Properties predicted by machine learning (not first-principles results)

ML-r2SCAN run on AlCu2Ga2La2Sc6 in No. 14, (1 0 -3) surface finished: surface energy = 1.28 J/m2
ML-r2SCAN run on Al6Pd2Zn in No. 12, (3 1 -1) surface finished: surface energy = 1.08 J/m2
ML-r2SCAN run on Al2CaO8Ru in No. 15, (1 1 0) surface finished: surface energy = 0.84 J/m2
ML-r2SCAN+rVV10 run on Sb2SrTe4 in No. 62, (0 1 1) surface finished: surface energy = 0.38 J/m2
ML-r2SCAN run on MnP2SrZn in No. 156, (01-11) surface finished: surface energy = 0.60 J/m2
ML-r2SCAN+D4 run on C12I2N2O8 in No. 14, (1 1 0) surface finished: surface energy = 0.13 J/m2
ML-r2SCAN run on LaNi2Pt3 in P6/mmm, (21-31) surface finished: surface energy = 1.85 J/m2
ML-r2SCAN run on P2S6TlY in No. 4, (0 0 1) surface finished: surface energy = 0.13 J/m2